# Predictions of a model fitted to DFT for real and hypothetical materials

ML-r2SCAN + spin-orbit coupling predicts that C19H13IB2 (space group P-1) has a valence spin splitting coefficient α of 0.0000 eV Å. ML-r2SCAN + spin-orbit coupling gives Na2PbO3 (space group P63/mcm) a valence spin splitting coefficient α of 0.0000 eV Å. ML-r2SCAN + spin-orbit coupling predicts that P2Te3 (space group C2/m, No. 12) has a valence spin splitting coefficient α of 0.0000 eV Å. ML-r2SCAN + spin-orbit coupling gives Li2SrThSe4 (space group P2/m) a valence spin splitting coefficient α of 0.0000 eV Å. ML-r2SCAN + spin-orbit coupling predicts that AcAsCdO (space group P1, No. 1) has a valence spin splitting coefficient α of 0.2176 eV Å. ML-r2SCAN + spin-orbit coupling gives As2F8Zn (space group C2/c, No. 15) a valence spin splitting coefficient α of 0.0000 eV Å. ML-r2SCAN + spin-orbit coupling predicts that BaCaSe2 (space group P63/mmc, No. 194) has a valence spin splitting coefficient α of 0.0000 eV Å. ML-r2SCAN + spin-orbit coupling predicts that Be2Cs2Na4O5 (space group C2/m, No. 12) has a valence spin splitting coefficient α of 0.0000 eV Å. ML-r2SCAN + spin-orbit coupling gives Lu2O9W2 (space group P21/c, No. 14) a valence spin splitting coefficient α of 0.0000 eV Å. ML-r2SCAN + spin-orbit coupling gives Ac2CClN3 (space group Cmmm, No. 65) a valence spin splitting coefficient α of 0.0000 eV Å. ML-r2SCAN + spin-orbit coupling predicts that CCsN5O2 (space group C2/c, No. 15) has a valence spin splitting coefficient α of 0.0000 eV Å. ML-r2SCAN + spin-orbit coupling predicts that BaCs2Na3Nb3O11 (space group C2, No. 5) has a valence spin splitting coefficient α of 0.0787 eV Å. ML-r2SCAN + spin-orbit coupling gives Cl6ILi (space group C2/m, No. 12) a valence spin splitting coefficient α of 0.0000 eV Å. ML-r2SCAN + spin-orbit coupling gives Fr2Se4W (space group Pnma, No. 62) a valence spin splitting coefficient α of 0.0000 eV Å. ML-r2SCAN + spin-orbit coupling predicts that C3RhH9 (space group C2, No. 5) has a valence spin splitting coefficient α of 0.1323 eV Å. ML-r2SCAN + spin-orbit coupling predicts that C28H28Br2Pb2 (space group P-1, No. 2) has a valence spin splitting coefficient α of 0.0000 eV Å.